ML-r2SCAN+rVV10 with HSE06 band edges gives a substitutional Br impurity at the Se site in TeSe (No. 1) (in the growth that favours it most) (remark: further charges may be stable) a defect formation energy with E_F halfway between the VBM and CBM of 1.23 eV.
ML-r2SCAN with HSE06 band edges gives a substitutional Ga impurity at the Be site in Be2GeSiAs4 (No. 82) (in the growth that favours it most) (remark: further charges may be stable) a defect formation energy with E_F halfway between the VBM and CBM of 0.33 eV.
an ML model of the study of a defect (r2SCAN, against HSE06's band edges) gives a substitutional Mn impurity at the Mo site in Sr3MoO6 (No. 148) (remark: further charges may be stable) a defect formation energy at mid-gap under the most favorable growth conditions of 2.14 eV.
ML-r2SCAN+rVV10 with HSE06 band edges predicts that the H interstitial in K5AuP2 (No. 194) (in the growth that favours it most) (remark: further charges may be stable) has a defect formation energy with E_F halfway between the VBM and CBM of 0.74 eV.
ML-r2SCAN with HSE06 band edges gives interstitial Mg in Mg2ZnSi2GeN6 (P-1) (in the growth that favours it most) (remark: further charges may be stable) a defect formation energy with E_F halfway between the VBM and CBM of 4.06 eV.
ML-r2SCAN+rVV10 with HSE06 band edges gives a substitutional Fe impurity at the Hf site in ordered Hf0.75Zr0.25S2 (No. 166) (in the growth that favours it most) (remark: further charges may be stable) a defect formation energy with E_F halfway between the VBM and CBM of 1.46 eV.
ML-r2SCAN with HSE06 band edges gives Ru on Ge's site in GeO2 (Pbcn) (in the growth that favours it most) (remark: further charges may be stable) a defect formation energy with E_F halfway between the VBM and CBM of 0.60 eV.
an ML model of the study of a defect (r2SCAN+rVV10, against HSE06's band edges) predicts that the Br interstitial in CdZnAsI (No. 33) (remark: further charges may be stable) has a defect formation energy at mid-gap under the most favorable growth conditions of 1.87 eV.
ML-r2SCAN with HSE06 band edges predicts that F on Rb's site in Rb2NaSc7Al8F48 (R-3m) (in the growth that favours it most) (remark: further charges may be stable) has a defect formation energy with E_F halfway between the VBM and CBM of 0.80 eV.
ML-r2SCAN with HSE06 band edges gives F on O's site in AlWO4 (C2/m) (in the growth that favours it most) (remark: further charges may be stable) a defect formation energy with E_F halfway between the VBM and CBM of -0.05 eV.
ML-r2SCAN+rVV10 with HSE06 band edges gives a Li-on-La antisite defect in LiLa2FeO6 (No. 148) (in the growth that favours it most) (remark: further charges may be stable) a defect formation energy with E_F halfway between the VBM and CBM of 3.18 eV.
ML-r2SCAN with HSE06 band edges predicts that a substitutional Pt impurity at the B site in SrB2O4 (No. 60) (in the growth that favours it most) (remark: further charges may be stable) has a defect formation energy with E_F halfway between the VBM and CBM of 2.98 eV.